ML estimates for materials that may not exist (not calculations).

crystal & symmetry & case & theory & remark & result \\
\hline
P63/mmc PdTe(10-11) on F-43m VFeSb(110) & - & - & ML-r2SCAN+rVV10 with HSE06 band edges & this method failed a lab check & electron barrier 0.69 eV \\
amorphous Hf$_{0.16}$Ge$_{0.41}$Si$_{0.05}$S$_{0.38}$ & - & - & ML-r2SCAN with HSE06's shift & a learned potential made the glass; this method failed a lab check & predicted Tauc gap 1.17 eV \\
BiInO$_{3}$/SrHfO$_{3}$ interface, coherently strained to (001)-oriented LaInO$_{3}$ & - & - & an ML model of a dielectric-dependent hybrid+SOC & this method failed a lab check & hole barrier from the first layer into the second 1.11 eV \\
amorphous lanthanum aluminum silicon oxynitride (Al/(La+Al+Si) = 0.3, Si/(La+Al+Si) = 0.27, N/(N+O) = 0.2) & - & - & an ML model of a learned potential & - & density 4.61 g/cm³ \\
amorphous SiO$_{2}$/HfO$_{2}$ with a mixed-oxide dipole layer (75% P, 25% Lu) & - & - & ML-r2SCAN meta-GGA & a learned potential made the glass; this method failed a lab check; the HfO2 is largely crystalline & threshold shift -0.378 V \\
two-layer PdTeCl$_{2}$ & - & - & ML-r2SCAN+rVV10 & this method failed a lab check & work of separation 0.301 J/m² \\
SmVO4 & Pnc2 & - & ML-r2SCAN+U & - & bulk modulus 138 GPa \\
Fm$\bar{3}$m BaS(100)/Ima2 Sr$_{2}$In$_{2}$O$_{5}$(100) & - & - & ML-r2SCAN+rVV10 & this method failed a lab check & work of separation 1.29 J/m² \\
Y$_{3}$La$_{7}$Ga$_{4}$ (1$\bar{1}$0) surface & #1 & - & ML-r2SCAN meta-GGA & - & work function 2.94 eV \\
Sc (scandium) & #141 & dilute Fe solute & ML-r2SCAN meta-GGA & - & heat of solution from its element 0.61 eV \\
Ni$_{2}$SnTe$_{2}$ & #194 & - & ML-HSE06 hybrid DFT & - & predicted band gap 0.00 eV \\
Mg$_{6}$Ag$_{2}$Ga & #71 & - & ML-r2SCAN meta-GGA & - & plasma frequency 4.81 eV \\
C$_{16}$H$_{36}$N$_{4}$NiO$_{4}$P$_{2}$S$_{4}$ & #2 & - & ML-r2SCAN+rVV10 & - & mean electron effective mass 20.7 electron masses \\
CsCeAgBr$_{7}$ & #146 & - & ML-HSE06 hybrid DFT & - & predicted band gap 0.91 eV \\
Cu$_{3}$TeO$_{4}$F$_{4}$ & #13 & - & ML-r2SCAN meta-GGA & - & electronic permittivity by r2SCAN 3.91 \\
Li$_{7}$ScNb$_{2}$O$_{10}$ (10$\bar{1}$) surface & #13 & - & ML-r2SCAN meta-GGA & - & surface energy 0.89 J/m² \\